Rough figures, taken from calculations and perturbed at random.

For a defect pair of hafnium-site scandium and hafnium-site silicon (ScHf–SiHf) in HfZrO₄ (Pc, no. 7, an ordered alloy) (remark: the host may rearrange around Sc_Hf–Si_Hf(+1); the host may rearrange around Sc_Hf(+1)), the binding energy Eb (Fermi level at the host's own trapped hole's level, > 0 is attractive) at the approximate HSE06 hybrid DFT level of theory is about 0.16 eV.
The approximate HSE06 hybrid DFT result for the binding energy Eb (Fermi level at the conduction band minimum, > 0 is attractive) of Al on Hf's site next to Y on Hf's site in HfO2 (Pca21) is about 0.3 eV.
This section concerns F on O's site next to Ti on Hf's site in HfZrO4 (Pc, an ordered alloy), whose binding energy Eb (F_O⁺ + Ti_Hf⁺ -> (F_O–Ti_Hf)²⁺, > 0 is attractive) in approximate r2SCAN meta-GGA is about -0.42 eV.
Here the binding energy Eb (In_Sn⁻ + Sb_Sn⁺ -> (In_Sn–Sb_Sn)⁰, > 0 is attractive) for a defect pair of tin-site indium and tin-site antimony (InSn–SbSn) in rutile SnO₂ is given by approximate PBE0 as 0.5 eV.
For a system consisting of Y on La's site next to a vacancy of O in hexagonal La2O3 (P-3m1), the approximate r2SCAN meta-GGA binding energy Eb (Y_La⁰ + V_O²⁻ -> (Y_La–V_O)²⁻, > 0 is attractive) is about 0.25 eV.
We report the approximate r2SCAN meta-GGA binding energy Eb (Ca_Hf²⁻ + Ti_Hf⁰ -> (Ca_Hf–Ti_Hf)²⁻, > 0 is attractive) for a defect pair of hafnium-site calcium and hafnium-site titanium (CaHf–TiHf) in monoclinic HfO₂ as about 0.9 eV.
For the binding energy Eb (C_Si⁰ + F_O⁰ -> (C_Si–F_O)⁰, > 0 is attractive) of a defect pair of silicon-site carbon and oxygen-site fluorine (CSi–FO) in low quartz (SiO₂) (remark: the host may rearrange around F_O(0)), approximate HSE06 hybrid DFT yields 2.4 eV.
[approximate PBE0] The binding energy Eb (Mg_Hf⁺ + Y_Hf⁺ -> (Mg_Hf–Y_Hf)²⁺, > 0 is attractive) for a defect pair of hafnium-site magnesium and hafnium-site yttrium (MgHf–YHf) in monoclinic HfO₂ (remark: the host may rearrange around Mg_Hf–Y_Hf(+2); the host may rearrange around Mg_Hf(+1); the host may rearrange around Y_Hf(+1)) is 1.1 eV.
What does approximate r2SCAN meta-GGA give for the binding energy Eb (As_Si⁺ + Mg_Si⁺ -> (As_Si–Mg_Si)²⁺, > 0 is attractive) of a defect pair of silicon-site arsenic and silicon-site magnesium (AsSi–MgSi) in low quartz (SiO₂) (remark: the host may rearrange around As_Si–Mg_Si(+2); the host may rearrange around Mg_Si(+1); a lower state of Mg_Si(+1) may be missing)? 0.7 eV.
Method: approximate HSE06 hybrid DFT; property: binding energy Eb (Fermi level in the middle of the gap, > 0 is attractive); structure: a defect pair of nitrogen-site carbon and the aluminum vacancy (CN–VAl) in AlN (remark: C_N–v_Al can rearrange into a lower defect; v_Al can rearrange into a lower defect); value: about 0.62 eV.
Approximate PBE0 puts the binding energy Eb (As_Si⁻ + F_O⁻ -> (As_Si–F_O)²⁻, > 0 is attractive) for As on Si's site next to F on O's site in α-quartz SiO2 (P3221) at about 0.9 eV.
The predicted binding energy Eb (S_O⁰ + Naᵢ⁰ -> (S_O–Naᵢ)⁰, > 0 is attractive) for a defect pair of oxygen-site sulfur and an interstitial sodium atom (S_O–Naᵢ) in α-quartz SiO₂, using approximate HSE06 hybrid DFT, is about 0.59 eV.
The short answer is that the approximate r2SCAN meta-GGA binding energy Eb (Zn_Ga⁻ + Hᵢ⁺ -> (Zn_Ga–Hᵢ)⁰, > 0 is attractive) for a defect pair of gallium-site zinc and an interstitial hydrogen atom (Zn_Ga–Hᵢ) in CuAu-I ordered InGaAs₂ (an ordered alloy) is 1.00 eV.
The binding energy Eb (Sn_Si⁰ + Cuᵢ⁻ -> (Sn_Si–Cuᵢ)⁻, > 0 is attractive) that approximate HSE06 hybrid DFT assigns to Sn on Si's site next to interstitial Cu in alpha-quartz SiO2 (P3221) (remark: the host may rearrange around Sn_Si–Cu_i(-1); the host may rearrange around Cu_i(-1)) is about 2.26 eV.
For a defect pair of an interstitial hydrogen atom and a native nitrogen interstitial (Hᵢ–Nᵢ) in GaN, the binding energy Eb (Hᵢ⁺ + Nᵢ⁻ -> (Hᵢ–Nᵢ)⁰, > 0 is attractive) expected from approximate HSE06 hybrid DFT is 2.42 eV.
